Surrogate-model predictions

ML-predicted r2SCAN+rVV10 run on Ti5Al2C3(0001) [R-3m]/TlInSe2(100) [I4/mcm] interface (remark: this method failed a lab check: work of separation) finished: work of interfacial separation = 2.32 J/m²
ML-predicted r2SCAN+rVV10 run on CoGa(110) [Pm-3m]/TaGe2(10-10) [P6222] interface finished: work of interfacial separation = 2.92 J/m²
ML-predicted r2SCAN+rVV10 run on Nb5Si3(110) [I4/mcm]/Ni2Ge(100) [Pnma] interface finished: work of interfacial separation = 4.05 J/m²
ML-predicted r2SCAN+rVV10 run on Rh(001)/Mo-terminated Mo2B(001) interface (remark: this method has passed no lab check, and failed one on pairs that react) finished: work of separation (WoS) = 6.13 J/m²
ML-predicted r2SCAN+rVV10 run on LaGaO3(100) [Pnma]/SrHfO3(001) [Pnma] interface finished: work of interfacial separation = 3.08 J/m²
ML-predicted r2SCAN+rVV10 run on CuAlS2(110) [I-42d]/Sb2Te2Se(0001) [R-3m] interface finished: work of interfacial separation = 0.28 J/m²
ML-predicted r2SCAN+rVV10 run on NbSe3(10-1) [P21/m]/MoSi2(001) [I4/mmm] interface finished: work of interfacial separation = 0.68 J/m²
ML-predicted r2SCAN+rVV10 run on CoGe2(111) [Cmce]/SrRuO3(010) [Pnma] interface finished: work of interfacial separation = 2.34 J/m²
ML-predicted r2SCAN+rVV10 run on Fm-3m VN(100) on I4/mcm TlInSe2(211) (remark: this method failed a lab check: work of separation) finished: work of interfacial separation = 0.71 J/m²
ML-predicted r2SCAN+rVV10 run on SiS2(100) [Ibam]/PtS2(0001) [P-3m1] interface finished: work of interfacial separation = 0.15 J/m²
ML-predicted r2SCAN+rVV10 run on V(111) [Im-3m]/Bi2Ru2O7(111) [Fd-3m] interface finished: work of interfacial separation = 5.15 J/m²
ML-predicted r2SCAN+rVV10 run on Pt3Si(11-1) [C2/m]/Ni2B(110) [I4/mcm] interface finished: work of interfacial separation = 3.87 J/m²
ML-predicted r2SCAN+rVV10 run on P63/mmc Dy(10-10) on P21/c Pt5Se4(001) finished: work of interfacial separation = 3.11 J/m²
ML-predicted r2SCAN+rVV10 run on Fm-3m Pd(110) on Fddd Ag2SO4(111) (remark: this method failed a lab check: work of separation) finished: work of interfacial separation = 1.62 J/m²
ML-predicted r2SCAN+rVV10 run on PtO2(010) [Pnnm]/GaAs(110) [F-43m] interface finished: work of interfacial separation = 2.14 J/m²
ML-predicted r2SCAN+rVV10 run on Sn(110) [I41/amd]/CuScS2(11-20) [P3m1] interface (remark: this method failed a lab check: work of separation) finished: work of interfacial separation = 0.77 J/m²